Ag2Cs3IO6 [C2/m] / ML-r²SCAN shifted to the HSE06 gap / energy at which direct absorption first reaches 10 per micrometre: 4.30 eV
C32H36N2 [P-1, triclinic] / ML-r²SCAN+rVV10 shifted to the HSE06 gap / energy at which direct absorption first reaches 10 per micrometre: 2.93 eV
Sr2Pb2LaCu3O8 [P-1] / ML-r²SCAN shifted to the HSE06 gap / energy at which direct absorption first reaches 10 per micrometre: 2.69 eV
CuFe2AlSe4 [I-42m] / ML-r²SCAN shifted to the HSE06 gap / energy at which direct absorption first reaches 10 per micrometre: 2.87 eV
K2AlF5·H2O [Cmcm, orthorhombic] / ML-r²SCAN shifted to the HSE06 gap with spin–orbit coupling / energy at which direct absorption first reaches 10 per micrometre: 9.69 eV
Gd4Zn3O9 [P3m1] / ML-r²SCAN shifted to the HSE06 gap / energy at which direct absorption first reaches 10 per micrometre: 5.11 eV
Na3Li3Zr2F14 [Pmc21] / ML-r²SCAN shifted to the HSE06 gap / energy at which direct absorption first reaches 10 per micrometre: 9.13 eV
CaThN2 [Pnma, orthorhombic] / ML-r²SCAN shifted to the HSE06 gap / energy at which direct absorption first reaches 10 per micrometre: 2.94 eV
ordered Cs0.5Rb0.5IO2F4 [R-3m, rhombohedral] / ML-r²SCAN+rVV10 shifted to the HSE06 gap / energy at which direct absorption first reaches 10 per micrometre: 6.03 eV
Ag2HgSiTeS3 [Cm, monoclinic] / ML-r²SCAN shifted to the HSE06 gap / energy at which direct absorption first reaches 10 per micrometre: 2.46 eV
AgAsSeO6 [P312, trigonal] / ML-r²SCAN shifted to the HSE06 gap / energy at which direct absorption first reaches 10 per micrometre: 3.85 eV
Ge14H26CuO20Se2 [P-1, triclinic] / ML-r²SCAN+rVV10 shifted to the HSE06 gap / energy at which direct absorption first reaches 10 per micrometre: 5.16 eV
LiBaScBr6 [P-31c, trigonal] / ML-r²SCAN+rVV10 shifted to the HSE06 gap / energy at which direct absorption first reaches 10 per micrometre: 4.78 eV
CeTeO5 [C2/c, monoclinic] / ML-r²SCAN shifted to the HSE06 gap / energy at which direct absorption first reaches 10 per micrometre: 3.70 eV
C4H12Cu2F4Se2O4 [C2/c, monoclinic] / ML-r²SCAN+rVV10 shifted to the HSE06 gap / energy at which direct absorption first reaches 10 per micrometre: 4.48 eV
Y3Pu2Tl4SbS12 [P-1] / ML-r²SCAN+rVV10 shifted to the HSE06 gap / energy at which direct absorption first reaches 10 per micrometre: 3.30 eV
Li3In2RhO6 [C2/m] / ML-r²SCAN shifted to the HSE06 gap / energy at which direct absorption first reaches 10 per micrometre: 4.71 eV
LaYO2Te [I4mm] / ML-r²SCAN shifted to the HSE06 gap / energy at which direct absorption first reaches 10 per micrometre: 3.21 eV
BaCaCr2O8 [P-4m2] / ML-r²SCAN shifted to the HSE06 gap / energy at which direct absorption first reaches 10 per micrometre: 4.32 eV
Ag2Li14Sn3O14 [Immm, orthorhombic] / ML-r²SCAN shifted to the HSE06 gap / energy at which direct absorption first reaches 10 per micrometre: 5.26 eV
Li4N2S [I4/mmm, tetragonal] / ML-r²SCAN+rVV10 shifted to the HSE06 gap / energy at which direct absorption first reaches 10 per micrometre: 3.09 eV
TlTcH2I4Br4 [P-1, triclinic] / ML-r²SCAN+rVV10 shifted to the HSE06 gap / energy at which direct absorption first reaches 10 per micrometre: 1.25 eV
Ca3Zr3Bi2SF22 [I-42m] / ML-r²SCAN shifted to the HSE06 gap / energy at which direct absorption first reaches 10 per micrometre: 5.58 eV
C32H26O2 [P-1, triclinic] / ML-r²SCAN+rVV10 shifted to the HSE06 gap / energy at which direct absorption first reaches 10 per micrometre: 3.10 eV